Output of a DFT surrogate (not simulated directly)

Compound  Space group  Case  Method  Remark  Result
Si6Ta3Ti2  P-1, triclinic  -  ML-DFT-r2SCAN  -  ΔEf -0.57 eV per atom
BaTi0.75Hf0.25O3–SrHfO3 heterointerface on a (001) Ba0.5Ca0.5Hf0.75Ge0.25O3 substrate  -  -  an ML model of a dielectric-dependent hybrid+SOC  this method failed a lab check  CBO (SrHfO3 relative to BaHf0.25Ti0.75O3) 2.41 eV
a-Co72Cu14Si6B8 (at.%)  -  -  ML-DFT-r2SCAN  a learned potential made the glass  mass density (ρ) 8.39 g/cm3
Ag3Ba3Pd(100) surface  C2/m, monoclinic  -  ML-RPBE  -  DFT-RPBE adsorption energy E_ads of O -1.55 eV
Y0.5Bi0.5ScO3/BaZrO3 on KTa0.5Nb0.5O3(001)  -  -  an ML model of a dielectric-dependent hybrid+SOC  this method failed a lab check  VBO (Y0.5Bi0.5ScO3 relative to BaZrO3) 1.26 eV
GeLa2O11S2  Cm, monoclinic  -  ML-r²SCAN+rVV10  -  shear modulus 31.1 GPa
non-crystalline Y2O3–La2O3–ZrO2 (55.6 mol% Y2O3, 15.4 mol% La2O3, 29.1 mol% ZrO2)  -  -  ML-DFT-r2SCAN  a learned potential made the glass  static dielectric constant ε0 20.8
Pnma PtSi(100) on F-43m BAs(111)B  -  -  ML-r²SCAN+rVV10 with HSE06 band edges  this method failed a lab check  Schottky barrier Φn 1.52 eV
Mn6O12V  R-3, rhombohedral  -  ML-r²SCAN+U  -  average linear thermal expansion coefficient at room temperature 9.5 10⁻⁶/K
Be3Cd2S4Se4Zn3(010) surface  Cc, monoclinic  -  ML-DFT-r2SCAN  -  r2SCAN-calculated fluorine adsorption energy ΔE_F 0.50 eV
In2Ru(011) surface  Fddd, orthorhombic  -  ML-DFT-r2SCAN  -  work function 4.31 eV
AuRu2Zn9  P4/mmm, tetragonal  -  ML-DFT-r2SCAN  -  bare plasma frequency ωpl 4.40 eV
Na2InTi(PS4)3  Cc  -  ML-DFT-r2SCAN  -  shear modulus 9.6 GPa
Sc4RhAu3  Pc  -  ML-DFT-r2SCAN  -  ΔEf -0.87 eV per atom
La2YErGa4O12  Pmc21  -  ML-DFT-r2SCAN  4f levels left out  estimated band gap Eg 4.52 eV
B4Se7Sr(120) surface  Pmn21, orthorhombic  -  an ML model of the study of adsorption in HSE06 (starting from r²SCAN+rVV10's structures)  -  energy of adsorption of CO from the Heyd–Scuseria–Ernzerhof (HSE06) functional -0.63 eV
AlCo3(101) surface  P4/mbm, tetragonal  -  an ML model of the study of adsorption in HSE06 (starting from r²SCAN+rVV10's structures)  -  energy of oxygen adsorption with the Heyd–Scuseria–Ernzerhof (HSE06) functional -0.46 eV
AuGa7Pd3Sc7Zr4  Cmcm, orthorhombic  -  ML-DFT-r2SCAN  -  bare plasma frequency ωpl 1.94 eV
Na3NbO4  P2/c  -  ML-DFT-r2SCAN  -  r2SCAN electronic dielectric constant 3.28
non-crystalline ZrO2–PbO (89 mol% ZrO2, 11 mol% PbO)  -  -  ML-r²SCAN+rVV10  a learned potential made the glass  ΔE_form -3.49 eV per atom
CrIrAg2  P4/mmm  -  ML-DFT-r2SCAN  -  ΔEf 0.08 eV per atom
As3KO12Th2(31-1) surface  C2/c, monoclinic  from the bulk band edges  ML-DFT-r2SCAN  -  E_vac − E_VBM 7.68 eV
W (110)/wolframite-structured ZnWO4 (010) interface  -  -  ML-r²SCAN+rVV10 with HSE06 band edges  -  Schottky barrier Φn 0.36 eV
BaLaNbO5  P4/nmm, tetragonal  -  ML-DFT-HSE06  -  estimated band gap Eg 4.33 eV
La8Ir4In  C2/m  -  ML-DFT-r2SCAN  -  bulk elastic modulus 46.5 GPa
Sr5Sb2O2  Ima2  B on Sb's site  an ML model of the study of a defect (r²SCAN+rVV10, against HSE06's band edges)  further charges may be stable  E_f(defect) at EF = (EV + EC)/2 for the most favorable chemical potentials 3.00 eV
cubic HfN (100) on cubic Ge (100)  -  -  ML-r²SCAN+rVV10  this method failed a lab check  separation work 1.96 J/m^2
MgIrZn2  Cmcm  -  ML-DFT-r2SCAN  -  shear modulus 37.8 GPa
CuHfRh2(116) surface  I4/mmm, tetragonal  -  ML-RPBE  -  DFT-RPBE adsorption energy E_ads of H -0.63 eV
Co3Mn6Pd4V2(221) surface  P4/mbm, tetragonal  -  an ML model of the study of adsorption in HSE06 (starting from r²SCAN+rVV10's structures)  -  energy of hydrogen adsorption with the Heyd–Scuseria–Ernzerhof (HSE06) functional -0.85 eV
CaAu5 contact to SiGe (001)  -  -  ML-r²SCAN with HSE06 band edges  this method failed a lab check  Schottky barrier Φn 0.57 eV
ordered Ba0.5Ca0.5Mg2N2  P21/m, monoclinic  -  ML-DFT-HSE06  -  estimated band gap Eg 2.59 eV